Surrogate-model predictions.

With ML-r²SCAN, we obtain for a-SiO2/(Nb,Ho)O_x/a-HfO2 (interlayer with Nb:Ho = 50:50 and 10.9×10¹⁴ cations cm⁻²) (remark: a learned potential made the glass; this method failed a lab check; the HfO2 is largely crystalline) a threshold voltage shift of -0.14 V.

Calculations on MgBN (space group P4/nmm, no. 129) with ML-r²SCAN yield an estimated E_g of 0.0 eV.

With ML-r2SCAN+rVV10, we obtain for amorphous Pb24.8Sc16.4Zr3.1O55.7 (remark: a learned potential made the glass) a Young modulus of 51 GPa.

Calculations on a HgSe/In0.3125Al0.25Ga0.4375As heterostructure on In0.25Al0.75As(001) with ML-HSE06 + spin-orbit coupling (remark: this method failed a lab check) yield a VBM of HgSe relative to In0.3125Al0.25Ga0.4375As of 0.1 eV.

Calculations on a pair of H_C and C_H antisite defects in C6H15NO8 (space group P21, no. 4) (charge: 0) with ML-r²SCAN yield an energy required to interchange two atoms on nearby lattice sites of 0.7 eV.

Calculations on NiCu3Cr20S32 (space group R32, no. 155) with ML-r²SCAN yield an unscreened plasma frequency of 0.7 eV.

With ML-r2SCAN+rVV10 with HSE06 band edges, we obtain for CuZn (110) in contact with Hf-terminated SrHfO3 (010) a φ_Bn of 2.6 eV.

Calculations on Ta2InSr4TlO12 (space group R-3, no. 148) with ML-HSE yield an estimated E_g of 4.5 eV.

Calculations on amorphous In37.23Si1.19Sn0.79Ga0.4O60.4 with ML-r²SCAN (remark: a learned potential made the glass) yield a static dielectric constant of 16.

With ML-HSE, we obtain for Fe3CsO6 (space group P21, no. 4) an estimated E_g of 1.9 eV.

Calculations on Sr on Si's site in Sr2SiSe4 (space group Pnma) (in the growth that favours it most) with ML-r2SCAN with HSE06 band edges (remark: further charges may be stable) yield a formation energy with the Fermi level at midgap of 2.3 eV.

With ML-r²SCAN, we obtain for the (1 1 0) face of G-phase Al16Ni7Zr6 a surface formation energy of 2.0 J m⁻².

Calculations on amorphous gallium-germanium-arsenic-selenium (13 at.% Ga, 12 at.% Ge, 28 at.% As and 47 at.% Se) with ML-r2SCAN+D3 (remark: a learned potential made the glass) yield a formation energy of -0.2 eV/atom.

With ML-r2SCAN+rVV10 with HSE06 band edges, we obtain for cubic Fe (100) on orthorhombic AlGaN2 (100) [wurtzite (11-20)] (remark: this method failed a lab check) a φ_Bn of 1.9 eV.

With ML-r²SCAN, we obtain for Na2KCsTe2 (space group P4mm, no. 99) a K_0 of 16 GPa.

With ML-r2SCAN+rVV10, we obtain for BiBaS3 (space group P212121, no. 19) a ΔH_f of -1.2 eV/atom.

Calculations on C34H30O8 (space group P-1, no. 2) with ML-r2SCAN+rVV10 yield a hole mass of 9 m0.

Calculations on the (1 1 0) face of Mn4YSi2 (space group Pnnm, no. 58) with ML-r²SCAN yield a *CO adsorption energy ΔE from r2SCAN of -2.1 eV.

With ML-HSE06 + spin-orbit coupling, we obtain for a ZnTe/In0.25Al0.75As0.75Sb0.25 heterostructure on GaSb(110) (remark: this method failed a lab check) a CBM of In0.25Al0.75As0.75Sb0.25 relative to ZnTe of -0.7 eV.

With ML-r²SCAN, we obtain for Al4PtGe5 (space group R-3m, no. 166) a K_0 of 87 GPa.

With ML-r2SCAN+rVV10, we obtain for Cr (110) in contact with CdF2 (111) (remark: this method failed a lab check) a W_sep of 1.6 J m⁻².

With ML-r²SCAN, we obtain for the (0 0 1) face of Sn2Pu6O (space group P4/mnc, no. 128) a surface formation energy of 0.9 J m⁻².

With ML-HSE, we obtain for ThCaBa2P2O10 (space group P-1, no. 2) a high-frequency dielectric constant of 3.1.

Calculations on a ReB2/GaSb (001) stack with ML-r2SCAN with HSE06 band edges (remark: this method failed a lab check) yield a φ_Bn of 0.4 eV.